tetragonal GeO2 (110) with a body-centered cubic Ag3PO4 (110) overlayer by ML-r2SCAN+rVV10 with HSE06 band edges => valence offset (film less substrate) 2.06 eV
orthorhombic intermetallic W2OsBe2 in #58 by ML-DFT-r2SCAN => plasma frequency 3.28 eV
hexagonal intermetallic SrCdSn(10-10) surface in #189 by ML-DFT-r2SCAN => work function 2.83 eV
Hf (0001)/AlF3 (11−20) stack by ML-r2SCAN+rVV10 with HSE06 band edges => electron barrier 2.99 eV
orthorhombic ZnInSbTe in #29 by ML-r2SCAN+rVV10 => estimated band gap 0.87 eV
Na4UO5 in I4/m, (001) surface, from the bulk band edges by ML-DFT-HSE06 => ionization potential 5.07 eV
a-Al2O3–La2O3–SiO2–Ta2O5 (40.4 mol% Al2O3, 28.9 mol% La2O3, 24.6 mol% SiO2, 6.1 mol% Ta2O5) by an ML model of a learned potential => density 4.59 g/cm³
kesterite-type Cu2ZnSnS4 (100) covered by cubic LaSe (100) by ML-r2SCAN+rVV10 (remark: this method failed a lab check) => work of separation 1.68 J/m²
monoclinic CdZn3Sb2N6(001) surface in #4 by ML-r2SCAN+rVV10 => ionization potential 5.53 eV
Mg2(CO3)(S2O3) in Pnma by ML-DFT-HSE06 => estimated band gap 5.59 eV
hexagonal hafnium scandium nickel germanide Hf3Sc3Ni8Ge4 in #189 by ML-PBEsol + SOC => resistivity at 300 K 72 μΩ cm
SrTiO3–Bi0.5La0.5GaO3 heterointerface grown on KTa0.25Nb0.75O3(001) by an ML model of a dielectric-dependent hybrid + SOC (remark: this method failed a lab check) => electron barrier from the first layer into the second 1.09 eV